These calculated values have been blurred a little, so none is exact

{"formula": "4H-carborundum", "sg": "P6_3mc", "case": "C_i-As_Si complex", "xc": "approximate HSE06 hybrid DFT", "transition level above valence band (+3/+2) [eV]": 0.31}
{"formula": "m-hafnium(IV) oxide", "case": "Li_i-N_O complex", "xc": "approximate HSE06 hybrid DFT", "binding energy (positive if they attract) (between neutral defects) [eV]": 4.66}
{"formula": "rutile germanium(IV) oxide", "case": "diffusion of O-site C via O vacancies, neutral charge state, unpaired electrons: 2", "xc": "approximate HSE06 hybrid DFT", "remark": "In HSE06 the form with 0 unpaired electrons is 0.08 eV lower, and its own barrier is 2.84 eV", "migration barrier (in all three dimensions) [eV]": 2.56}
{"formula": "theta-aluminum(III) oxide", "case": "H_i-F_O complex", "xc": "approximate HSE06 hybrid DFT", "binding energy (positive if they attract) (Fermi level at mid-gap) [eV]": -0.71}
{"formula": "molybdenite (moly disulfide)", "sg": "P6_3/mmc", "case": "N_S-C_S complex", "xc": "approximate HSE06 hybrid DFT", "binding energy (positive if they attract) (C_S(0) + N_S(-1) → C_S–N_S(-1)) [eV]": 0.76}
{"formula": "monoclinic zirconium(IV) oxide", "sg": "P2_1/c", "case": "N_O-Al_Zr complex", "xc": "approximate HSE06 hybrid DFT", "binding energy (positive if they attract) (Al_Zr(-1) + N_O(+4) → Al_Zr–N_O(+3)) [eV]": 2.67}
{"formula": "indium monophosphide", "case": "K diffusing interstitially, 1+ charge state", "xc": "approximate HSE06 hybrid DFT", "migration barrier (in all three dimensions) [eV]": 1.39}
{"formula": "beta-gallium sesquioxide", "case": "Zn_Ga-Mg_Ga complex", "xc": "approximate HSE06 hybrid DFT", "binding energy (positive if they attract) (between neutral defects) [eV]": 0.39}
{"formula": "diamond cubic Si", "sg": "Fd-3m", "case": "Pt on Si's site next to Te on Si's site", "xc": "approximate HSE06 hybrid DFT", "transition level above valence band (+2/+1) [eV]": 0.18}
{"formula": "beta-trisilicon tetranitride", "case": "O_i-Si_N complex", "xc": "approximate HSE06 hybrid DFT", "remark": "Si_N–O_i(+1) can rearrange into a lower defect; the host may rearrange around Si_N–O_i(+1); Si_N–O_i can rearrange into a lower defect", "transition level above valence band (+1/-1) [eV]": 2.55}
{"formula": "zinc-blende GaAs", "sg": "F-43m", "case": "Mg on Ga's site next to a vacancy of As", "xc": "approximate HSE06 hybrid DFT", "remark": "v_As can rearrange into a lower defect", "binding energy (positive if they attract) (between neutral defects) [eV]": 1.3}
{"formula": "gallium mononitride", "case": "F_N-C_Ga complex", "xc": "approximate HSE06 hybrid DFT", "remark": "the host may rearrange around C_Ga–F_N(-1); at or just beyond a band edge in HSE06", "transition level above valence band (0/-1) [eV]": 3.32}
{"formula": "cadmium(II) telluride", "case": "As diffusing interstitially, 1- charge state", "xc": "approximate r2SCAN meta-GGA", "migration barrier (in all three dimensions) [eV]": 0.58}
{"formula": "SnO2", "sg": "P42/mnm", "case": "Zn migration by the interstitial mechanism, rutile, charge +2", "xc": "approximate HSE06 hybrid DFT", "remark": "The lowest form's or the saddle's largest moves, in the smaller cell and then in HSE06, add up to over 0.8 Å, so HSE06's value is less sure", "migration barrier (along [0 0 1]) [eV]": 0.43}
{"formula": "romarchite (tin(II) oxide)", "case": "F_O-F_O complex", "xc": "approximate HSE06 hybrid DFT", "binding energy (positive if they attract) (between neutral defects) [eV]": -0.13}
{"formula": "alpha-quartz silicon(IV) oxide", "sg": "P3_221", "case": "Ge_Si-C_Si complex", "xc": "approximate HSE06 hybrid DFT", "transition level above valence band (+1/0) [eV]": 0.83}
{"formula": "hafnium zirconate", "sg": "Pc", "case": "Ta_Hf-Al_Hf complex, ordered arrangement of the alloy atoms", "xc": "approximate HSE06 hybrid DFT", "transition level below conduction band (0/-1) [eV]": 0.65}
{"formula": "cubic diindium trioxide", "case": "V_O-V_O complex", "xc": "approximate HSE06 hybrid DFT", "binding energy (positive if they attract) (v_O(+1) + v_O(+1) → v_O–v_O(+2)) [eV]": 1.07}
{"formula": "AlAs", "sg": "F-43m", "case": "Hf migration by the interstitial mechanism, zinc-blende, charge +1, unpaired electrons: 3", "xc": "approximate r2SCAN meta-GGA", "remark": "If the spin changes on the way, to 1 unpaired electrons, the barrier in r2SCAN could be as low as 1.39 eV", "migration barrier (in all three dimensions) [eV]": 2.11}
{"formula": "cubic diamond (carbon)", "case": "V_C-O_C complex", "xc": "approximate HSE06 hybrid DFT", "binding energy (positive if they attract) (between neutral defects) [eV]": 5.56}
{"formula": "rhombohedral perovskite lanthanum aluminium oxide", "case": "V_O-N_O complex", "xc": "approximate HSE06 hybrid DFT", "binding energy (positive if they attract) (N_O(-1) + v_O(+1) → N_O–v_O(0)) [eV]": 0.31}
{"formula": "2H-tungsten(IV) sulfide", "case": "V_W-Mo_W complex", "xc": "approximate HSE06 hybrid DFT", "binding energy (positive if they attract) (Mo_W(0) + v_W(-1) → Mo_W–v_W(-1)) [eV]": -0.07}
{"formula": "rhombohedral yttrium oxide fluoride", "case": "Br diffusing interstitially, 1+ charge state", "xc": "approximate r2SCAN meta-GGA", "migration barrier (in all three dimensions) [eV]": 1.41}
{"formula": "aluminium nitride", "case": "Ge_Al-Be_Al complex", "xc": "approximate HSE06 hybrid DFT", "binding energy (positive if they attract) (between neutral defects) [eV]": 4.77}
{"formula": "ZnO", "sg": "P63mc", "case": "Ti migration by the vacancy mechanism, wurtzite, on Zn's site, paired with a vacancy of Zn, charge 0", "xc": "approximate r2SCAN meta-GGA", "migration barrier (within the (0 0 1) plane) [eV]": 1.68}
{"formula": "InGaZnO4", "sg": "P2/m", "case": "N on O's site next to Si on Ga's site, an ordered alloy", "xc": "approximate HSE06 hybrid DFT", "transition level above valence band (+3/+2) [eV]": 0.57}